Machine-learning estimates (not calculations):

indium(101) contact to palladium diselenide monolayer / ML-r2SCAN+rVV10 with HSE06 band edges (remark: this method failed a lab check) / barrier height Φ_Bn: 0.6 eV
Ba4Pa2O9 (P-1, no. 2) / ML-r2SCAN meta-GGA / high-frequency dielectric constant: 3.9
silicon–Hg0.3125Zn0.5625Mg0.125S0.3125Se0.6875 heterointerface grown on Zn0.75Cd0.25Se(001) / ML-HSE06+SOC (remark: this method failed a lab check) / hole barrier from the first layer into the second layer: 0.7 eV
Nb2ReB2 (Pnma), (100) surface / ML-r2SCAN meta-GGA / work function: 4.0 eV
Na3BiTe3 (P213, no. 198), at 300 K / ML-r2SCAN+rVV10 / phonon thermal conductivity of the isotopically pure crystal: 0.5 W/(m K)
NaScTe2 (R-3m), (0001) surface / ML-r2SCAN meta-GGA / IP: 2.7 eV
Sr3Bi2Se6 (R-3m, no. 166), (0001) surface / ML-r2SCAN+rVV10 / IP: 6.4 eV
YRuGaH (P4/nmm, no. 129) / ML-r2SCAN meta-GGA / E_form: -0.6 eV per atom
YTi2B (P6222, no. 180), neutral missing Ti atom, Ti-rich / ML-r2SCAN meta-GGA / formation energy E_f: 2.6 eV
LiScTi2O6 (R-3, no. 148) / ML-PBE0 / high-frequency dielectric constant: 4.2
RaPaTaO6 (P-31c, no. 163) / ML-r2SCAN meta-GGA / hole effective mass: 2.1 mₑ
Si-Hf-O-N glass (cation ratio Si:Hf = 56:44, N/(N+O) = 0.5) / ML-r2SCAN+rVV10 (remark: a learned potential made the glass) / density (d): 6.1 g/cm³
LaDy2Al24In7P42 (P21, no. 4) / ML-r2SCAN meta-GGA / static k value: 13
SrHfO3 (R-3c, no. 167), (0001) surface, from the bulk band edges / ML-r2SCAN meta-GGA / IP: 4.7 eV
LiAlTiO4 (Imma) / ML-r2SCAN meta-GGA / Tr(κ_L)/3 of the isotopically pure material at room temperature (BTE, r2SCAN functional): 10 W/(m K)
Mg2InPN4 (Pmn21), N vacancy / ML-r2SCAN with HSE06 band edges (remark: further charges may be stable) / (0/+) defect level above the top of the valence band: 2.4 eV
Ba3Ta2O2(AsO4)4 (P-1, no. 2) / ML-r2SCAN meta-GGA / static k value: 13
SmHo2VO7 (C2/m, no. 12), (001) surface / ML-r2SCAN meta-GGA / surface energy γ: 1.0 J m⁻²
film of NbRh on silicon(111), with segregated Y / ML-r2SCAN with HSE06 band edges (remark: this method failed a lab check) / barrier height Φ_Bn: 0.4 eV
K2Rb3Mn2CoAgI12 (P-1) / ML-r2SCAN+U+rVV10 / predicted bandgap energy: 1.3 eV
rhodium(111) deposited on indium tantalate (010) / ML-r2SCAN+rVV10 (remark: this method failed a lab check) / work of separation (WoS): 1.6 J m⁻²
Si-Sr-Y-O-N glass (cation ratio Si:Sr:Y = 80:12:8, N/(N+O) = 0.05) / ML-HSE06 hybrid DFT (remark: a learned potential made the glass) / predicted E_g (with band tails): 5.1 eV
bismuth scandate–Ba0.5Ca0.5HfO3 heterointerface grown on SrTiO3(001) / an ML model of a dielectric-dependent hybrid+SOC (remark: this method failed a lab check) / hole barrier from the first layer into the second layer: 1.4 eV
palladium(001) deposited on Ti-terminated calcium titanate (010) / ML-r2SCAN+rVV10 with HSE06 band edges / barrier height Φ_Bn: 1.0 eV